Machine-learning estimates, not calculations

| formula | space group | system | functional | remark | result |
|---|---|---|---|---|---|
| 2H-WSe2 | - | substitutional arsenic on the selenium site next to substitutional sulfur on the selenium site | ML-predicted HSE06 | - | pair binding energy (positive = bound) for neutral defects -0.01 eV |
| hafnon (HfSiO4) | - | substitutional niobium on the silicon site next to substitutional phosphorus on the silicon site | ML-HSE06 | shallow levels aren't counted | (+/0) level's depth below the conduction band minimum 2.08 eV |
| wurtzite GaN | P63mc | Na on Ga's site next to interstitial Ni | surrogate HSE06 | - | pair binding energy (positive = bound) for neutral defects 3.86 eV |
| InGaAs2 | P-4m2 | Si migration by the interstitial mechanism, ordered zinc-blende, charge +4 | ML-predicted r2SCAN | - | migration barrier 1.52 eV |
| rhombohedral perovskite LaAlO3 | - | substitutional rhenium on the lanthanum site next to substitutional scandium on the aluminum site | estimated HSE06 | - | pair binding energy (positive = bound) for Re_La′′′ + Sc_Al^× -> (Re_La–Sc_Al)′′′ 0.34 eV |
| MgO | Fm-3m | substitutional bromine on the oxygen site next to a carbon interstitial defect | ML-HSE06 | shallow levels aren't counted | (2+/+) level's depth below the conduction band minimum 3.7 eV |
| garnet Y3Al5O12 | Ia-3d | interstitial palladium (Pd_i) diffusion, singly positive | ML-estimated HSE06 | - | migration barrier 0.5 eV |
| zircon-type ZrSiO4 | - | substitutional aluminum on the zirconium site next to a cobalt interstitial defect | ML-estimated HSE06 | shallow levels aren't counted | (2+/+) level relative to the valence band maximum 1.15 eV |
| c-Si | - | bismuth substitutional next to a palladium substitutional | ML-predicted HSE06 | - | pair binding energy (positive = bound) for Fermi energy at mid-gap 0.28 eV |
| InGaZnO4 | P2/m | indium monovacancy next to a cobalt interstitial defect, ordered mixed crystal | estimated HSE06 | shallow levels aren't counted | (+/0) level relative to the valence band maximum 0.83 eV |
| monoclinic ZrO2 | P21/c | interstitial F next to interstitial O | ML-HSE06 | - | pair binding energy (positive = bound) for F_i′ + O_i′′ -> (F_i–O_i)′′′ 0.08 eV |
| α-SnO | P4/nmm | N on O's site next to Zr on Sn's site | ML-HSE06 | shallow levels aren't counted | (0/-) level relative to the valence band maximum 0.25 eV |
| wurtzite BeO | P6_3mc | substitutional tellurium on the oxygen site next to a lithium interstitial defect | ML-predicted HSE06 | shallow levels aren't counted | (-/3-) level relative to the valence band maximum 9.41 eV |
| Ge-I | - | aluminum substitutional next to a zinc substitutional | estimated HSE06 | shallow levels aren't counted | (2-/3-) level relative to the valence band maximum 0.52 eV |
| h-BN | - | antisite boron on the nitrogen sublattice next to substitutional yttrium on the boron site | estimated HSE06 | - | pair binding energy (positive = bound) for B_N′′ + Y_B^× -> (B_N–Y_B)′′ 1.01 eV |
| Si2N2O | Cmc2_1 | substitutional fluorine on the oxygen site next to substitutional lithium on the silicon site | estimated HSE06 | - | pair binding energy (positive = bound) for F_O^• + Li_Si′ -> (F_O–Li_Si)^× 2.59 eV |